Machine-learning estimates, not calculations

Task: estimate the ML-DFT-HSE06 result for a defect pair of substitutional Ga on the In site and the N interstitial in cubic In2O3 (remark: shallow levels aren't counted).
Answer: transition level below conduction band (+3/+2) 2.01 eV

Task: estimate the ML-estimated DFT-HSE06 result for Mg on Zr's site next to Sn on Zr's site in monoclinic ZrO2 [P21/c] (remark: shallow levels aren't counted).
Answer: transition level above valence band (0/-2) 1.46 eV

Q: What does ML-DFT-HSE06 give for a defect pair of substitutional Cl on the N site and a N vacancy in AlN (remark: shallow levels aren't counted)?
A: The transition level above valence band (0/-1) is 5.11 eV.

Task: estimate the ML-predicted DFT-HSE06 result for a defect pair of substitutional Y on the Ga site and a N vacancy in GaN.
Answer: binding energy (positive if they attract) (Y_Ga(0) + v_N(-1) → Y_Ga–v_N(-1)) 0.94 eV

Task: estimate the ML-DFT-HSE06 result for a defect pair of substitutional Re and the C interstitial in Si (remark: shallow levels aren't counted).
Answer: transition level above valence band (+2/+1) 0.21 eV

Q: What does ML-predicted DFT-r2SCAN give for interstitial vanadium diffusion in GaP (3+ charge state)?
A: The migration barrier is 1.3 eV.

Q: What does ML-estimated DFT-HSE06 give for a defect pair of substitutional Be and substitutional Be in cubic C [Fd-3m, #227] (remark: shallow levels aren't counted)?
A: The transition level above valence band (+1/0) is 0.2 eV.

Task: estimate the ML-DFT-HSE06 result for a defect pair of substitutional F on the N site and substitutional Ge on the B site in cubic BN [F-43m, #216].
Answer: binding energy (positive if they attract) (F_N(-2) + Ge_B(-1) → F_N–Ge_B(-3)) 3.92 eV

Q: What does ML-predicted DFT-HSE06 give for Be on Zn's site next to Ga on Zn's site in zinc-blende ZnS [F-43m]?
A: The binding energy (positive if they attract) (Fermi level at mid-gap) is 0.11 eV.

Q: What does surrogate DFT-HSE06 give for Zn on Al's site next to interstitial Mn in α-Al2O3 [R-3c] (remark: shallow levels aren't counted)?
A: The transition level above valence band (+3/+2) is 0.9 eV.

Q: What does surrogate DFT-HSE06 give for a defect pair of substitutional Be on the Si site and the Fe interstitial in 4H-SiC?
A: The binding energy (positive if they attract) (Be_Si(-1) + Fe_i(+1) → Be_Si–Fe_i(0)) is 2.56 eV.

Q: What does ML-predicted DFT-HSE06 give for a defect pair of substitutional Cd on the Hf site and Hf on the O site in ferroelectric orthorhombic HfO2?
A: The binding energy (positive if they attract) (Cd_Hf(-2) + Hf_O(+1) → Cd_Hf–Hf_O(-1)) is 1.66 eV.

Q: What does ML-DFT-HSE06 give for a defect pair of substitutional Be on the Ga site and substitutional Cl on the As site in GaAs?
A: The binding energy (positive if they attract) (Fermi level at mid-gap) is 0.89 eV.

Task: estimate the estimated DFT-HSE06 result for a defect pair of substitutional Mn on the Y site and the Cl interstitial in cubic Y2O3 [Ia-3, #206] (remark: shallow levels aren't counted).
Answer: transition level above valence band (-1/-2) 3.35 eV

Q: What does estimated DFT-HSE06 give for a defect pair of substitutional Si on the Sr site and substitutional Ta on the Sr site in antiferrodistortive SrTiO3 (remark: shallow levels aren't counted)?
A: The transition level above valence band (+5/+4) is 2.88 eV.

Q: What does surrogate DFT-HSE06 give for a defect pair of substitutional In on the Zn site and substitutional Mg on the Zn site in ZnO?
A: The binding energy (positive if they attract) (Fermi level at mid-gap) is -0.01 eV.